Estimated by a model fitted to DFT

ML-r²SCAN+rVV10 gives the tetragonal TaP (103)/anti-Ruddlesden–Popper Ca₄Bi₂O (001) interface (remark: this method failed a lab check: work of separation) a work of separation of 0.95 J/m².
ML-r²SCAN+rVV10 gives Fm-3m Ni(110) on P-3m1 Zr5Te6(10-10) a work of separation of 2.86 J/m².
ML-r²SCAN+rVV10 predicts that the C15 YPt₂ (100)/tetragonal Si₃Ge (112) [diamond structure (110)] interface (remark: this method failed a lab check: work of separation) has a work of separation of 3.04 J/m².
ML-r²SCAN+rVV10 predicts that Cr(110) on BeO(10−10) (wurtzite structure) (remark: this method failed a lab check: a work of adhesion's change between two substrates) has a work of separation of 1.4 J/m².
ML-r²SCAN+rVV10 predicts that the tetragonal MnIr (110)/AlB2-type YbSi₂ (101̄1) interface has a work of separation of 3.79 J/m².
ML-r²SCAN+rVV10 predicts that Im-3m Nb(100) on Pa-3 PdSb2(100) has a work of separation of 2.92 J/m².
ML-r²SCAN+rVV10 predicts that Im-3m Na(111) on Pm-3m SrZrO3(100) (remark: this method failed a lab check: work of separation) has a work of separation of 0.8 J/m².
ML-r²SCAN+rVV10 gives Si-ended RuSi (111) (caesium chloride structure) with an Au (001) overlayer (remark: this method has passed no lab check, and failed one on pairs that react) a work of separation of 2.76 J/m².